Machine-learning estimates, not calculations

Substitutional Al on the Ga sublattice paired with Te in place of one N atom in α-GaN was studied in estimated HSE06, where its binding energy of the pair in charge state +1 equals 0.04 eV.
Within estimated HSE06, S occupying one C site with the Pt_Si substitutional defect as its nearest neighbour in 4H-SiC is found to have a binding energy (positive if they attract) (Fermi level at mid-gap) of 1.89 eV.
The Cl interstitial next to Ta substituting for Si in diamond cubic Si was studied in estimated HSE06, where its energy gain upon Ta_Si(0) + Cl_i(+1) → Ta_Si–Cl_i(+1) equals 0.66 eV.
N on O's site next to Sn on Si's site in orthorhombic Si2N2O was studied in estimated HSE06, where its binding energy at E_F = mid-gap equals 0.2 eV.
Within ML-HSE06, a nearest-neighbor pair of S substituting for O and Ge on the In site in bixbyite In2O3 (remark: shallow levels aren't counted) is found to have an energy of the +7/+5 transition below the conduction band bottom of 2.19 eV.
A complex of lithium on the hafnium site and lithium on the hafnium site in polar orthorhombic HfO2 was studied in ML-HSE06 (remark: shallow levels aren't counted), where its E_C − ε(0/-1) equals 4.88 eV.
A single H interstitial as a nearest neighbour of one La atom in place of a host Al atom in theta-Al2O3 was studied in ML-HSE06, where its binding energy (positive if they attract) (between neutral defects) equals 0.12 eV.
Within ML-estimated r2SCAN, Mn migration by the vacancy mechanism in ZrO2 in P21/c (monoclinic, on Zr's site, paired with a vacancy of Zr, charge -4) is found to have a rate-limiting migration barrier of 2.5 eV.
A complex of C substituting for Si and a Sc_Si substitution in α-quartz SiO2 in P3221 was studied in ML-HSE06, where its energy gain upon C_Si(+1) + Sc_Si(0) → C_Si–Sc_Si(+1) equals 1.35 eV.
Si on N's site next to a vacancy of N in w-AlN was studied in ML-predicted HSE06, where its Fermi-level-dependent binding energy at mid-gap equals 1.28 eV.
Within ML-estimated HSE06, a Sc_Si substitution next to silicon substituting for nitrogen in β-Si3N4 in P63/m is found to have a binding energy when E_F lies at mid-gap of 0.47 eV.